ML-r2SCAN+rVV10 gives Te$_{0.83}$Si$_{0.17}$O$_2$ glass (remark: a learned potential made the glass) a material density of 5.2 g/cc.
ML-DFT (r2SCAN) predicts that a neutral vacant C site in Mo$_{36}$C$_{19}$ (space group Cm) (C-rich regime) has a formation energy of 0.3 eV.
ML-DFT (r2SCAN) predicts that amorphous Si41Ta40Al15Y4 oxynitride with 17% N (remark: a learned potential made the glass) has an energy of formation per atom of -2.6 eV per atom.
ML-r2SCAN+rVV10 predicts that the (Ag_Ga + Ga_Ag) defect complex in AGS (AgGaS$_2$) (space group I$\bar{4}$2d) (charge: 0) has a formation energy of a close antisite pair of 1.8 eV.
ML-DFT (r2SCAN) gives Si$_{0.83}$Y$_{0.17}$O$_x$N$_y$ glass (N/(N+O) = 0.39) (remark: a learned potential made the glass) an energy of formation per atom of -2.2 eV per atom.
ML-r2SCAN with HSE06's shift predicts that amorphous As38Se43Te19 (remark: a learned potential made the glass; this method failed a lab check) has a predicted optical gap E$_{opt}$ from Tauc extrapolation of 1.2 eV.
ML-hybrid DFT (HSE06) predicts that Se incorporated on the As sublattice in K$_3$Ag$_3$As$_2$ (space group R$\bar{3}$m) (remark: further charges may be stable) has a trap level E$_t$ − E$_v$ (+1/0) of 1.6 eV.
ML-r2SCAN+rVV10 gives the CaO(001)–Bi(0001) interface (remark: this method failed a lab check) an ideal work of separation of 0.3 J/m^2.
ML-hybrid DFT (HSE06) gives Ca$_2$AuPt$_4$Si$_3$ (space group P6$_3$mc) a predicted electronic band gap of 0.0 eV.
ML-DFT (r2SCAN) predicts that ZrZn on CdSe(0001) has an interface energy of -0.4 J/m^2.
ML-DFT (r2SCAN) predicts that Sr10Ba5W2Mo3O30 (space group C2/m) has an effective mass (holes) of 5 m₀.
an ML model of an optimally tuned hybrid with spin-orbit coupling predicts that KSbTe$_2$ (space group R$\bar{3}$m) has a predicted electronic band gap of 1.1 eV.